Compound  Symmetry  Case  Method  Result
monoclinic BeSn10HgSe12  Pm  -  ML-r2SCAN+rVV10 shifted to the HSE06 gap  α at 589 nm (direct transitions only) 29.0 per μm
orthorhombic ZrPtInSn2  Imm2  -  ML-DFT-r2SCAN  elastic stiffness C12 70 GPa
cubic NbMoGa8  Pm-3m  -  ML-DFT-r2SCAN  ε_2 at 1.25 eV excluding the intraband (Drude) term 16.8
monoclinic Co2MoO4(SeO3)  P2_1  -  ML-DFT-r2SCAN  maximum e_33 over all directions 0.47 C/m²
monoclinic Nb3V5PN7  Pm  -  ML-DFT-r2SCAN  ε_2 at 3 eV excluding the intraband (Drude) term 14.4
orthorhombic La8InAgS14  Pmm2  -  ML-DFT-r2SCAN  energy separation between the two highest valence bands 0.028 eV
trigonal AgAuV2S4  P-3m1  -  ML-DFT-r2SCAN  electronic DOS at the Fermi energy 0.114 per eV per atom
Ba2Ca3VS6  C2/c  -  ML-DFT-r2SCAN  Debye temperature from the mean phonon frequency 344 K
cubic V6PdBe  Pm-3  -  ML-DFT-r2SCAN  largest magnetic moment from the spin density integrated over an atomic sphere 0.64 Bohr magnetons
rhombohedral MgScTi5Ni4  R-3m  -  ML-DFT-r2SCAN  lowest plasmon energy ħω_pl 14.8 eV
monoclinic MgCa(O2)2  C2/m  (2 0 -1) facet, from the bulk band edges  ML-DFT-r2SCAN  EA 1.41 eV
monoclinic NaMgH3  C2/m  -  ML-DFT-r2SCAN  elastic stiffness C13 14 GPa